formula	space group	method	remark	result
MoB(001) [I4$_1$/amd] on Ag$_2$BaGeS$_4$(001) [I$\bar{4}$2m]	-	ML-r2SCAN+rVV10 with HSE06 band edges	this method failed a lab check	p-type Schottky barrier 0.81 eV
Sc$_3$Pt$_4$In$_4$	Immm	ML-r²SCAN	-	ε″ (interband, 1 eV) 42.5
Si0.25Ge0.75/In0.125Al0.875As on Si0.25Ge0.75(001)	-	ML-HSE06 with spin–orbit coupling	-	predicted E$_g$(Si$_{0.25}$Ge$_{0.75}$) 0.92 eV
Ca$_2$AlIn	Pmma	ML-r²SCAN	-	net spin moment 0.000 μ_B/atom
La$_2$Al$_8$VPt	Cmcm	ML-r²SCAN	-	ε″(633 nm) 26.1
LaNiIn$_4$	Cmcm	ML-r²SCAN	-	ρλ product along the least favorable axis 30.1 ×10⁻¹⁶ Ω m²
PrPtZnGe$_2$	P4/nmm	ML-r²SCAN	-	visible light transmission (VLT) through a 10 nm film 23.1 %
MgCo2PdIn4	Pnnm	ML-r²SCAN	-	ρ$_{calc}$ 8.02 g/cm^3
Pd6Zn5Mg	Cmmm	ML-r²SCAN	-	visible light transmission (VLT) through a 10 nm film 38.3 %
Ce$_3$Ge$_2$Pd$_3$In	Amm2	ML-r²SCAN	-	minimum unscreened ħω_p over polarizations 1.57 eV
ScNiSn2	P21	ML-r²SCAN	-	plasmonic figure of merit −ε′/ε″ at 633 nm 0.02
KCdZrF$_7$	Amm2	ML-r2SCAN with spin–orbit coupling	-	valence-band spin-splitting strength α$_v$ 0.0813 eV Å
Zn$_6$Te$_3$SO$_{18}$	P2$_1$/m	ML-HSE06	-	electronic dipole polarizability 35.3 Å³ per formula unit
Cu$_5$In	P$\bar{6}$2m	ML-r²SCAN	-	volume-normalized absorption cross section of a small nanosphere in water (400–700 nm) 25.8 μm²/μm³
Ba$_2$RuIr$_5$	Pbam	ML-r²SCAN	-	unscreened Drude plasma frequency ħω_p 3.31 eV
SbAsH$_6$C$_7$O	P2	ML-r2SCAN+rVV10	-	vibrational Helmholtz free energy at 298 K 163 meV atom⁻¹